Surrogate-model predictions

estimated HSE06 run on zinc-blende CdTe [F-43m], complex of the As_Te substitutional defect and the Li_Cd substitutional defect at nearest-neighbour separation (remark: shallow levels aren't counted) finished: depth of the -1/-2 level below the CBM = 0.84 eV
surrogate HSE06 run on θ-Al2O3 [C2/m], interstitial N immediately neighbouring Ba occupying one Al site (remark: shallow levels aren't counted) finished: CBM-referenced depth of ε(-1/-2) = 2.8 eV
estimated HSE06 run on diamond cubic Si [Fd-3m], Zr_Si-Cl_i pair (remark: shallow levels aren't counted) finished: charge transition level (+1/0) below the conduction band minimum = 0 eV
estimated HSE06 run on HfO2 [Pca21], lutetium atom occupying a hafnium site beside lanthanum at a hafnium site (remark: shallow levels aren't counted) finished: +1/0 transition level relative to the CBM (downward) = 5.43 eV
ML-HSE06 run on 3C-SiC, vacancy left by a missing C atom adjacent to a single Co interstitial (remark: shallow levels aren't counted) finished: energy of the +3/+2 transition below the conduction band bottom = 1.76 eV
surrogate HSE06 run on rutile GeO2, Ba on Ge's site next to Se on O's site (remark: shallow levels aren't counted) finished: energy of the +3/+2 transition below the conduction band bottom = 3.11 eV
ML-estimated HSE06 run on β-Ga2O3, Zn substituting for Ga adjacent to the Cr interstitial (remark: shallow levels aren't counted) finished: ε(+3/+2) measured down from the conduction band edge = 3.89 eV
surrogate HSE06 run on wurtzite AlN, complex of the Ta-on-Al substitution and a single Si atom replacing Al at nearest-neighbour separation (remark: shallow levels aren't counted) finished: ε(+3/+2) measured down from the conduction band edge = 2.64 eV
ML-estimated HSE06 run on InGaZnO4 [P2/m], Sb on Zn's site next to interstitial Zn, an ordered alloy (remark: shallow levels aren't counted) finished: E_C − ε(+3/+1) = 0.57 eV
ML-predicted HSE run on AlAs (aluminium arsenide), vanadium at an interstitial site paired with a Ge-on-Al substitution (remark: shallow levels aren't counted) finished: transition level ε(+/0) measured down from the CBM = 0.26 eV
surrogate HSE06 run on fluorite CaF2, Li_Ca-O_i complex (remark: shallow levels aren't counted) finished: distance of the -1/-2 level below the conduction band = 4.69 eV
ML-HSE06 run on bulk 2H-MoS2, F at a S site next to Lu substituting for Mo (remark: shallow levels aren't counted) finished: energy of the 0/-1 transition below the conduction band bottom = 0.46 eV
ML-estimated HSE06 run on zinc-blende GaAs, 1NN complex of one Nb atom in place of a host Ga atom with interstitial Cl (remark: shallow levels aren't counted) finished: energy of the 0/-1 transition below the conduction band bottom = 0.41 eV
surrogate HSE06 run on monoclinic ZrO2, Ba on Zr's site next to N on O's site (remark: shallow levels aren't counted) finished: -1/-3 level below the conduction band minimum = 2.34 eV
estimated HSE06 run on β-Si3N4, Ga_Si-Zr_Si pair (remark: shallow levels aren't counted) finished: charge transition level (0/-1) below the conduction band minimum = 5.14 eV
ML-predicted HSE06 run on h-BN, Si on B's site next to interstitial N (remark: shallow levels aren't counted) finished: E_C − ε(+1/0) = 4.79 eV
ML-HSE06 run on diamond, substitutional Br on the C site next to a single Se atom replacing C (remark: shallow levels aren't counted) finished: transition level below conduction band (+3/+2) = 4.74 eV
surrogate HSE06 run on bixbyite In2O3 [Ia-3], nearest-neighbor pair of interstitial Ni and substitutional Si on the In sublattice (remark: shallow levels aren't counted) finished: distance of the +2/+1 level below the conduction band = 0.57 eV
ML-estimated HSE06 run on rhombohedral LaAlO3 [R-3c], complex of Na at an Al site and Sr at an Al site (remark: shallow levels aren't counted) finished: transition level below conduction band (+1/0) = 4.5 eV
surrogate HSE06 run on Hf0.5Zr0.5O2 in hafnia's polar orthorhombic form, with Hf and Zr in alternate (001) planes, Ta_Zr-O_i complex (remark: shallow levels aren't counted) finished: energy of the -5/-6 transition below the conduction band bottom = 0.01 eV
ML-predicted HSE06 run on tetragonal SrTiO3 [I4/mcm], Ga on the O sublattice paired with Mn on the Ti sublattice at nearest-neighbour distance (remark: shallow levels aren't counted) finished: CBM-referenced depth of ε(+5/+4) = 2.26 eV
surrogate HSE06 run on orthorhombic Si2N2O, C on Si's site next to interstitial Cu (remark: shallow levels aren't counted) finished: CBM-referenced depth of ε(+2/+1) = 5.71 eV
ML-estimated HSE06 run on wurtzite GaN, Be_i interstitial paired with a Mn atom at an interstitial site (remark: shallow levels aren't counted) finished: energy of the +4/+3 transition below the conduction band bottom = 2.38 eV
ML-predicted HSE06 run on low quartz (SiO2), single Ge atom replacing Si and substitutional Na on the Si site side by side (remark: shallow levels aren't counted) finished: +2/+1 level below the conduction band minimum = 7.47 eV
estimated HSE06 run on hexagonal La2O3 [P-3m1], complex of Ge substituting for La and the Mg-on-La substitution at nearest-neighbour separation (remark: shallow levels aren't counted) finished: 0/-2 transition level relative to the CBM (downward) = 1.79 eV
estimated HSE06 run on fluorite CeO2, Ce vacancy and Te occupying one O site on neighbouring sites (remark: shallow levels aren't counted) finished: +6/+4 thermodynamic level below the CBM = 3.21 eV
surrogate HSE06 run on SiGe, ordered as zinc blende (the real alloy is random), complex of an Au_Si substitution and a phosphorus atom occupying a germanium site (remark: shallow levels aren't counted) finished: CBM-referenced depth of ε(0/-1) = 0.49 eV
ML-HSE06 run on α-BeO, interstitial Co atom and Ca at a site normally held by Be side by side (remark: shallow levels aren't counted) finished: +1/0 transition level relative to the CBM (downward) = 2.58 eV
ML-predicted HSE06 run on MgO [Fm-3m], Fe_Mg-La_Mg complex (remark: shallow levels aren't counted) finished: ε(+2/+1) measured down from the conduction band edge = 3.6 eV
ML-estimated HSE06 run on cubic Y2O3 [Ia-3], fluorine in place of one oxygen atom beside carbon in place of one yttrium atom (remark: shallow levels aren't counted) finished: transition level below conduction band (-3/-4) = 0.75 eV